| Compound | Symmetry | System | Theory | Remark | Result |
|---|---|---|---|---|---|
| CsBP2O7 | P21/c | - | ML-HSE06 | - | predicted band gap 7.62 eV |
| P21/m HfSe3(001)/F-43m AlAs(110) interface | - | - | ML-r²SCAN+rVV10 with HSE06 band edges | - | valence band discontinuity ΔE_v (positive if higher in the film) -0.16 eV |
| calcium ferrite-type SrSc2O4 | - | (210) face, from the bulk band edges | ML-HSE06 | - | valence band maximum below the vacuum level 6.22 eV |
| F-43m AlP(100)/Fm-3m NaF(100) interface | - | - | ML-r²SCAN+rVV10 with HSE06 band edges | - | valence band discontinuity ΔE_v (positive if higher in the film) 5.58 eV |
| Y2Si2O7 | C2/m | As_Y defect | ML-r²SCAN with HSE06 band edges | further charges may be stable | (0/−) thermodynamic transition level above the valence band edge 5.15 eV |
| Cu2ZnBaTe4 | I-42m | - | ML-r²SCAN+rVV10 | without LO-TO splitting | maximum zone-center phonon frequency (no LO-TO splitting) 197 cm^-1 |
| non-crystalline La–Si–Al–O (17.7 at.% La, 11.3 at.% Si, 8.7 at.% Al and 62.3 at.% O) | - | - | ML-r2SCAN | a learned potential made the glass | formation energy -3.39 eV/atom |
| non-crystalline Al–Nb–Hf–O (21.7 at.% Al, 8.5 at.% Nb, 5.3 at.% Hf and 64.5 at.% O) | - | - | ML-r²SCAN+rVV10 | a learned potential made the glass | formation energy -3.20 eV/atom |
| YScRh7Au7 | P1 | (201) surface | ML-RPBE | - | E_ad of H using RPBE -0.50 eV |
| ZrTi2Ir2In3 | Amm2 | - | ML-r2SCAN | - | formation energy per atom -0.65 eV/atom |
| Cu12C5N5 | Pbam | - | ML-r²SCAN, quasi-harmonic to first order | - | average linear CTE at 300 K (r2SCAN) 11.0 ppm/°C |
| amorphous Ge30Ga21Te49 | - | - | ML-HSE06 | a learned potential made the glass | predicted E_g (without band tails) 1.48 eV |
| non-crystalline La22.8Bi9.2Al8O60 | - | - | ML-r²SCAN+rVV10 | a learned potential made the glass | volumetric mass density 6.36 g/cm³ |
| MgPdIn | F-43m | - | ML-r²SCAN+rVV10 | - | bulk modulus 82 GPa |
| SrSmPO5 | P3221 | (01-12) surface | ML-r2SCAN | 4f levels left out | valence band maximum below the vacuum level 6.15 eV |
| InP0.75As0.25/Hg0.125Zn0.5625Cd0.1875Mg0.125Se heterojunction grown on InP(001) | - | - | ML-HSE06 with spin–orbit coupling | this method failed a lab check | valence band discontinuity ΔE_v (positive if higher in the first layer) 0.50 eV |